Estimates, from a fitted model

# ML-estimated band gap [eV]; ML-estimated polycrystalline bulk modulus [gigapascals]; ML-estimated hardness [HV]; ML-estimated thermal conductivity κ [W/(m K)]
RbInS<sub>1.8</sub>Se<sub>0.2</sub>, 2.94, 25.7, 118, 0.97
Br5 Sn1 Tl3, 2.50, 18.0, 35.6, 0.326
Cr2 Sc1 Te4, 0.27, 51, 291, 1.52
Ce<sub>0.88</sub>O<sub>1.9</sub>Y<sub>0.12</sub>, 3.18, 195, 902, 7.9
H9 N1 O3, 6.99, 16.9, 86, 1.98
CaTiPNO4, 2.72, 106, 699, 2.95
Cs2 Ga2 S6 Sn1, 2.89, 19.5, 180, 0.86
Lu<sub>0.97</sub>Eu<sub>0.03</sub>PO<sub>4</sub>, 8.65, 170, 810, 8.6
Ag<sub>2</sub>Eu<sub>0.15</sub>Hg<sub>0.85</sub>I<sub>4</sub>, 2.18, 13.8, 60, 0.346
Sr<sub>0.25</sub>Ba<sub>0.75</sub>Cu<sub>2</sub>GeS<sub>4</sub> [P3<sub>2</sub>], 2.51, 64, 378, 0.81
Hg3K2O8Sn2, 2.70, 66, 358, 1.65
Lu<sub>0.48</sub>Ho<sub>0.52</sub>VO<sub>4</sub> [I4<sub>1</sub>/amd], 3.66, 138, 715, 6.8
Sn<sub>2.3</sub>Pb<sub>0.7</sub>N<sub>4</sub>, 1.25, 165, 1112, 15.4
Ag1 S4 Y1 Zr1, 1.83, 72, 282, 1.42
ZnS<sub>0.97</sub>O<sub>0.03</sub>, 3.48, 79, 230, 10.8
Al<sub>1.41</sub>Ga<sub>1.59</sub>Fe [P4<sub>2</sub>/mnm], 0.32, 102, 656, 5.0
LiMg<sub>0.75</sub>Ho<sub>0.25</sub>Bi, 0.06, 39.2, 258, 2.82
Br6 Li1 Rb2 Sc1, 4.34, 17.5, 87, 0.70
Bi<sub>0.3</sub>Lu<sub>0.7</sub>TeI [P3m1], 1.19, 24.1, 125, 0.72
Cu6 La3 O14 Sr3, 1.63, 119, 631, 4.38
Mn0.1Ca0.9O, 4.71, 120, 577, 6.0
Se4 Si1 Zr1, 1.63, 34.9, 309, 1.75
Na15Al3Sb6As2, 1.11, 26.1, 218, 1.17
Ag3V4Se8, 0.33, 70, 207, 0.84
Cd1 K1 Sb1 [P6<sub>3</sub>/mmc], 0.45, 24.8, 133, 1.87
In<sub>1.9</sub>Cu<sub>0.1</sub>Se<sub>2.85</sub>, 1.46, 33.2, 188, 1.44
Zn0.7Fe2.3O4, 1.97, 191, 875, 8.0
K<sub>1.6</sub>Na<sub>0.4</sub>Pb<sub>3</sub>Ni<sub>3</sub>O<sub>9</sub>F<sub>2</sub> [P6<sub>3</sub>/mmc], 1.99, 82, 415, 2.15
Ag1 Ge1 La3 Se7, 1.98, 56, 365, 0.74
Br1 O8 S3 Sr3, 5.18, 52, 278, 1.43
K<sub>2</sub>SnAu<sub>2</sub>Te<sub>0.03</sub>S<sub>3.97</sub>, 2.72, 17.0, 120, 0.75
Ta<sub>0.9</sub>Nb<sub>0.1</sub>NO, 2.23, 286, 1642, 5.4